compound	space group	functional	estimated bandgap energy [eV]
Ba<sub>6</sub>Y<sub>2</sub>ScCoS<sub>12</sub>	R-3c, no. 167	ML-HSE06	2.3
MgPtAuZn	F-43m	ML-HSE06	0.0
Fe2TiSi	Imm2	ML-HSE06	1.3
YAlSe<sub>2</sub>	R-3m, no. 166	ML-HSE06+D3	0.0
BaPuO3	Pnma	ML-HSE06	2.8
FrMnCl3	P63/mmc	ML-HSE06	5.4
C8H4FNO2	P21/c	ML-HSE06	3.2
RbPbLaBr<sub>6</sub>	P-31c, no. 163	ML-HSE06	5.0